Learned estimates of DFT results for known or invented materials (not first-principles results)

Calculations on Sr2Pd3AgAs4 (P-4m2) with ML-DFT (r2SCAN) yield a reflectance (650 nm) of 65.0 %.
With ML-DFT (r2SCAN), we obtain for Hf7TiO16 (Fm-3m) an elastic constant (C12) of 172 GPa.
With ML-DFT (r2SCAN), we obtain for TlAgPoSeS2 (P21) a vibrational free energy (100 K) of 10.7 meV/atom.
With ML-r2SCAN + spin-orbit coupling, we obtain for Mg5Zn2O7 (P-1) a valence spin splitting coefficient α of 0.0000 eV Å.
With ML-r2SCAN+U shifted to the HSE06 gap, we obtain for Ac2ScMoO6 (C2/m) an onset of direct absorption at 1 per μm of 3.32 eV.
With ML-r2SCAN+U, we obtain for MgZn10Fe21O41 (P21/c) a lead of parallel spins over the best other order of -114 meV per magnetic atom.
With ML-r2SCAN shifted to the HSE06 gap, we obtain for Fr3Cs2Np5Cl30 (Amm2) a predicted onset above band gap of 0.108 eV.
Calculations on a Pm atom occupying a Sr lattice site in SrGa2Si2O8 feldspar (at the chemical potential limit most favorable to the defect) with ML-r2SCAN with HSE06 band edges (remark: further charges may be stable) yield a formation energy with Fermi level at valence band top (charge +1) of -3.26 eV.